MnCs$_4$SbCl$_{12}$ (P4/mmm, no. 123)
functional: ML-HSE06 hybrid DFT
estimated band gap: 1.14 eV

RbCsI$_2$O$_8$ (Pmmm, no. 47)
functional: ML-HSE06 hybrid DFT
estimated band gap: 4.33 eV

Pu$_2$CdBa$_3$O$_9$ (P2, no. 3)
functional: ML-HSE06 hybrid DFT
estimated band gap: 2.97 eV

LiMg2InS4 (R3)
functional: ML-GW (G₀W₀@r2SCAN)
estimated band gap: 4.43 eV

K$_3$MoTa$_2$O$_8$ (P-3m1, no. 164)
functional: ML-HSE06 hybrid DFT
estimated band gap: 3.49 eV

RuP$_2$ (Pnnm, no. 58)
functional: ML-DD-r2SCANH with spin-orbit coupling
estimated band gap: 0.86 eV

Cu3WO6 (R-3)
functional: ML-GW (G₀W₀@r2SCAN)
estimated band gap: 1.85 eV

CsAgZn2Si2O6(OH)2 (P1)
functional: ML-HSE06 hybrid DFT
estimated band gap: 3.92 eV

C$_8$H$_8$S$_{14}$P$_2$Sn$_4$ (P2$_1$/c, no. 14)
functional: ML-HSE06 hybrid DFT
estimated band gap: 2.50 eV

K₃ZnGa₄Ag₉Se₁₃ (P1̄)
functional: ML-HSE06 hybrid DFT
estimated band gap: 1.48 eV

Pd2Cr(PN4)3 (C2/c)
functional: ML-HSE06 hybrid DFT
estimated band gap: 0.76 eV

Nb$_2$TaLu$_3$O$_{12}$ (P2/c, no. 13)
functional: an ML model of an optimally tuned hybrid with spin-orbit coupling
estimated band gap: 5.40 eV

Zn$_3$AlHfLa$_2$BO$_{11}$ (Pbam, no. 55)
functional: ML-HSE06 hybrid DFT
estimated band gap: 4.56 eV

Na$_2$RbPS$_4$ (I-42m, no. 121)
functional: ML-HSE06 hybrid DFT
estimated band gap: 3.76 eV

HgNaRbAs$_2$S$_{10}$ (P1, no. 1)
functional: ML-DD-r2SCANH with spin-orbit coupling
estimated band gap: 3.37 eV

Ru$_2$Sb$_2$P$_6$O$_{21}$ (P6$_3$/m, no. 176)
functional: ML-HSE06 hybrid DFT
estimated band gap: 2.90 eV

Nb$_2$SnO$_7$ (C2/c, no. 15)
functional: ML-HSE06 hybrid DFT
estimated band gap: 4.24 eV

CrAuCuO$_5$ (Pna2$_1$, no. 33)
functional: ML-HSE06 hybrid DFT
estimated band gap: 1.93 eV

Rb$_3$Y$_2$As$_3$O$_{12}$ (Cm, no. 8)
functional: ML-DD-RSH-CAM with spin-orbit coupling
estimated band gap: 8.25 eV

CuAl$_2$O$_4$H (P2$_1$/m, no. 11)
functional: ML-HSE06 hybrid DFT
estimated band gap: 4.12 eV

NbFe2PO4F8 (P21/c)
functional: ML-HSE06 hybrid DFT
estimated band gap: 4.21 eV

SnAg$_2$Te$_2$Se (Cmc2$_1$, no. 36)
functional: ML-HSE06 hybrid DFT
estimated band gap: 0.49 eV

NdCa$_3$F$_9$ (P4mm, no. 99)
functional: ML-HSE06 hybrid DFT
remark: 4f levels left out
estimated band gap: 8.89 eV

Ho2Si15Mo15Ir8C8 (P1)
functional: ML-HSE06 hybrid DFT
remark: 4f levels left out
estimated band gap: 0.00 eV

Pd$_2$La$_4$SeOF$_{16}$ (P6$_3$/m, no. 176)
functional: ML-HSE06 hybrid DFT
estimated band gap: 3.19 eV

CsBiSe2 (R-3m)
functional: ML-HSE06 hybrid DFT
estimated band gap: 1.67 eV

CeLaCs$_2$Se$_4$ (P2/m, no. 10)
functional: ML-HSE06 hybrid DFT
estimated band gap: 2.89 eV

RbCr(C$_2$O$_4$)$_2$·2H$_2$O (C2/m, no. 12)
functional: ML-HSE06 hybrid DFT
estimated band gap: 4.71 eV

Al$_3$Ag$_2$NaSb$_2$Te$_2$Br$_2$ (Pmc2$_1$, no. 26)
functional: ML-HSE06 hybrid DFT
estimated band gap: 1.73 eV

SrMoO4 (Immm)
functional: ML-HSE06 hybrid DFT
estimated band gap: 5.38 eV

Ni$_2$O(SeO$_4$)$_2$·9H$_2$O (P1, no. 1)
functional: ML-HSE06+D3
estimated band gap: 4.20 eV

CaSiS2 (P63/mmc)
functional: ML-HSE06 hybrid DFT
estimated band gap: 1.10 eV